Values estimated by a neural network for real and hypothetical materials (not calculations):

ML-r²SCAN with HSE06 band edges gives the point defect Ni_S in cubic HfS2 (Fd-3m, no. 227) (in the growth that favours it most) (remark: further charges may be stable) an E_form (EF at midgap) of 0.80 eV.
an ML model of the study of a defect (r²SCAN, against HSE06's band edges, with one trapped carrier's self-interaction removed) gives a Sm-for-Al substitution in indium aluminum phosphide (In2AlP3) (I-4m2) (remark: further charges may be stable) a formation energy of the defect with the Fermi level at mid-gap, under growth conditions that favour it of 1.94 eV.
an ML model of the study of a defect (r²SCAN, against HSE06's band edges) gives the point defect Ag_i in monoclinic CuP3O9 (Cc, no. 9) (remark: further charges may be stable) a formation energy of the defect with the Fermi level at mid-gap, under growth conditions that favour it of 0.89 eV.
ML-r²SCAN with HSE06 band edges gives the point defect Au_Zn in tetragonal AuZn2InSe4 (I-42m, no. 121) (in the growth that favours it most) (remark: further charges may be stable) an E_form (EF at midgap) of 0.48 eV.
an ML model of the study of a defect (r²SCAN, against HSE06's band edges) predicts that Sc on Ti's site in SrTiO3 (P21/m) (remark: further charges may be stable) has a formation energy of the defect with the Fermi level at mid-gap, under growth conditions that favour it of 0.51 eV.
an ML model of the study of a defect (r²SCAN+rVV10, against HSE06's band edges) gives interstitial Pd in TbAs (P63mc) (remark: further charges may be stable) a formation energy of the defect with the Fermi level at mid-gap, under growth conditions that favour it of 1.24 eV.
an ML model of the study of a defect (r²SCAN, against HSE06's band edges) predicts that the point defect Fe_Cu in tetragonal Cs3CuSi4 (P-4m2, no. 115) (remark: further charges may be stable) has a formation energy of the defect with the Fermi level at mid-gap, under growth conditions that favour it of 1.25 eV.
an ML model of the study of a defect (r²SCAN, against HSE06's band edges) gives the point defect Mg_i in rhombohedral Y3ScO6 (R-3, no. 148) (remark: further charges may be stable) a formation energy of the defect with the Fermi level at mid-gap, under growth conditions that favour it of -0.77 eV.
ML-r²SCAN+rVV10 with HSE06 band edges predicts that the point defect Zr_Mg in monoclinic AgMgGaSe3 (Cm, no. 8) (in the growth that favours it most) (remark: further charges may be stable) has an E_form (EF at midgap) of 2.01 eV.
an ML model of the study of a defect (r²SCAN, against HSE06's band edges) gives the point defect Cl_O in monoclinic Zr2Nb2Ni2WO15 (P21, no. 4) (remark: further charges may be stable) a formation energy of the defect with the Fermi level at mid-gap, under growth conditions that favour it of 1.30 eV.
ML-r²SCAN with HSE06 band edges predicts that the point defect Zn_Ag in monoclinic Sc2Zn2CdAg2Te7S3 (C2/m, no. 12) (in the growth that favours it most) (remark: further charges may be stable) has an E_form (EF at midgap) of 0.56 eV.
ML-r²SCAN+rVV10 with HSE06 band edges gives the point defect Cl_Po in hexagonal BePo (P63mc, no. 186) (in the growth that favours it most) (remark: further charges may be stable) an E_form (EF at midgap) of 1.99 eV.